Estimates from a network trained on simulations for real and hypothetical materials (not calculations):

ML-HSE06 with spin–orbit coupling run on Zn0.3125Cd0.6875Se/Zn0.25Mg0.75Se0.75Te0.25 on GaAs(001) (remark: this method failed a lab check) finished: valence band offset ΔEv (positive if lower in Zn0.25Mg0.75Se0.75Te0.25) = 0.05 eV
ML-HSE06 run on Al9 Sb7 Se12 Sn7 Zn2 (P1), Sn vacancy (remark: further charges may be stable) finished: (1-/0) acceptor level above the valence band = 0.45 eV
ML-r²SCAN run on O4 Sr1 W1 (P2_1/c), at a temperature of 300 K finished: κ_lat without phonon-isotope scattering = 1.13 W/m·K
ML-HSE06 run on non-crystalline gallium-antimony-sulfur (14 at.% Ga, 15 at.% Sb and 71 at.% S) (remark: a learned potential made the glass) finished: predicted Eg excluding tail states = 1.96 eV
ML-r²SCAN run on Ca1 Ge3 Rh1(3 1 0) surface (Pm-3n) finished: work function = 3.91 eV
ML-r²SCAN+rVV10 run on cubic GaP(100)/cubic Sc2O3(110) (remark: this method failed a lab check) finished: separation work = 1.24 J/m^2
ML-r²SCAN+rVV10 with HSE06 band edges run on monolayer MoS2 on W(111) (remark: this method failed a lab check) finished: ΦBn = 0.72 eV
ML-r²SCAN run on amorphous Cr46Si42Sc12 oxide (remark: a learned potential made the glass) finished: formation energy = -2.56 eV/atom